Rough figures, taken from calculations and perturbed at random

Crystal; Space group; System; Functional; Result
4H-SiC; -; As substituting for Si next to a C atom at an interstitial site; approximate HSE06; charge-conserving binding energy for As_Si(+1) + C_i(-2) → As_Si–C_i(-1) 1.39 eV
monoclinic HfO2; P21/c; nearest-neighbour configuration of Ti occupying one Hf site and a vacancy left by a missing O atom; approximate HSE06; binding energy of the complex formed via Ti_Hf(-2) + v_O(0) → Ti_Hf–v_O(-2) 0.31 eV
beta-Ga2O3; -; substitutional Al on the Ga sublattice next to Be substituting for Ga; approximate HSE06; reaction energy gain for Al_Ga(0) + Be_Ga(+1) → Al_Ga–Be_Ga(+1) -0.26 eV
monoclinic ZrO2; P21/c; Ta_Zr-Y_Zr complex; approximate HSE06; binding energy (positive if they attract) (Ta_Zr(+1) + Y_Zr(-1) → Ta_Zr–Y_Zr(0)) 0.31 eV
silicon; -; Li at an interstitial site next to one Ge atom in place of a host Si atom; approximate HSE06; binding energy (positive if they attract) (Ge_Si(0) + Li_i(+1) → Ge_Si–Li_i(+1)) -0.14 eV